Estimates for ideal, clean interfaces

Im-3m Mo(111) on Pm-3m TiRe(100) | ML-predicted r²SCAN+rVV10 | work of separation: 5.82 J/m²
ScAlN2(010) [wurtzite (10-10)]/Li2Se(110) junction | ML-predicted r²SCAN+rVV10 | work of separation: 1.07 J/m²
cubic La(100)/RbAlF4(100) junction | ML-predicted r²SCAN+rVV10 (remark: this method failed a lab check: work of separation) | work of separation: 0.63 J/m²
Ga(111)/Fe(110) junction | ML-predicted r²SCAN+rVV10 | work of separation: 3.4 J/m²
Hf(10-10)/Cu(110) junction | ML-predicted r²SCAN+rVV10 | work of separation: 3.61 J/m²
BaCu2S2(001)/Li2Te(111) junction | ML-predicted r²SCAN+rVV10 | work of separation: 0.65 J/m²
P63/mmc Mg(10-10) on Pna21 ZnCl2(010) | ML-predicted r²SCAN+rVV10 (remark: this method failed a lab check: work of separation) | work of separation: 0.8 J/m²
Cu2GeTe3(121)/Re(0001) junction | ML-predicted r²SCAN+rVV10 | work of separation: 2.41 J/m²